The numbers that follow are not calculations or measurements: all are machine-learned estimates of what the specified method would give. Some random noise has been added.

At the ML-estimated HSE06 level, the pair stabilization energy (energy saved by combining two neutral defects into a neutral complex) for the 1NN complex of the O_Ge substitutional defect with the As-on-Si substitution in SiGe (F-43m) is 0.9 eV.
System: a single Zn interstitial bound to the dopant-decorated vacancy Al4V in germanium (remark: all defects neutral); functional: ML-estimated HSE06; binding energy of the added interstitial: 2.4 eV.
Turning to a vacancy with two Mg and two Te on neighbouring lattice sites in Si (remark: all defects neutral), the ML-estimated HSE06 total cluster binding energy amounts to about 9.15 eV.
When H at an interstitial site directly beside Mn substituting for Si in silicon is treated with ML-estimated HSE06, the pair dissociation energy (energy needed to split the neutral pair into isolated neutral defects) is 2.46 eV.
With the ML-estimated HSE06 functional, the pair binding energy (energy of the isolated neutral defects minus that of the neutral pair) for a pair of adjacent defects in SiGe (F-43m) comprising the Ta_i defect and La substituting for Ge works out to about 2.3 eV.
The binding energy (energy released when two neutral defects form a neutral pair) for a complex of substitutional Cd on the Ge site and an interstitial H atom at nearest-neighbour separation in germanium, according to ML-estimated HSE06, is 1.29 eV.
The ML-estimated HSE06 functional places the pairwise binding energy for the Cu interstitial as a nearest neighbour of an interstitial H atom in Si (Fd-3m) (remark: all defects neutral) at about 0.89 eV.
In this work, the neutral-state binding energy for a single W atom replacing Ge paired with interstitial Ti at nearest-neighbour distance in germanium at the ML-estimated HSE06 level is about 2.3 eV.
For the total binding energy of the BTe3V complex in Si (remark: all defects neutral), ML-estimated HSE06 yields about 9.8 eV.
The ML-estimated HSE06 association energy (energy released on pairing, with all species neutral) for a defect pair in Ge (Fd-3m) with Hf at an interstitial site next to one F atom in place of a host Ge atom is 2.7 eV.
The predicted incremental interstitial binding energy for the Nb interstitial added to a vacancy decorated with three Zn on adjacent substitutional sites in germanium (remark: all defects neutral), using ML-estimated HSE06, is 1.9 eV.
The value we adopt for the ML-estimated HSE06 trap binding energy (last interstitial only, all species neutral, positive if trapped) of the defect in Ge (Fd-3m) made by adding one Hf atom in an interstitial position to a complex of one vacancy and two Zn on adjoining lattice sites is 2.4 eV.
ML-estimated HSE06 | the Ti_i defect paired with the P_Ge substitutional defect at nearest-neighbour distance in germanium (remark: all defects neutral) | defect-defect binding energy | about 0.46 eV
The entry for the C-on-Ge substitution next to substitutional C on the Ge site in germanium (remark: all defects neutral) records the ML-estimated HSE06 pairwise binding energy as about -0.8 eV.
If ML-estimated HSE06 is used for germanium containing a single N interstitial attached to a vacancy whose nearest neighbours include two S, the resulting trap binding energy (last interstitial only, all species neutral, positive if trapped) is about 2.2 eV.
The capture energy (drop in energy on adding one neutral interstitial to the neutral cluster) for germanium containing interstitial C attached to a vacancy whose nearest neighbours include one Zn, according to ML-estimated HSE06, is about 4.8 eV.
The ML-estimated HSE06 prediction for the total complex binding energy (summed formation energies of the neutral constituents minus that of the neutral cluster) of the dopant-decorated vacancy Bi2Ge2V in silicon is 4.8 eV.
For the nearest-neighbour configuration of Nb occupying one Si site and interstitial N in SiGe, ordered as zinc blende (the real alloy is random), ML-estimated HSE06 gives the pair dissociation energy (energy needed to split the neutral pair into isolated neutral defects) as 2.7 eV.
